Within ML-r2SCAN, monoclinic ZnSrB2O6 (Pc, No. 7) is found to have an ε_∞ (r2SCAN) of 3.14.
triclinic C12H8P8 (P1, No. 1) was studied in ML-r2SCAN, where its clamped-ion dielectric permittivity ε(∞) equals 4.58.
Within ML-r2SCAN, La4Te5S (Cm) is found to have an ε_∞ (r2SCAN) of 8.6.
tetragonal cadmium gallium selenide (I-4, No. 82) was studied in ML-HSE06, where its clamped-ion dielectric permittivity ε(∞) equals 6.32.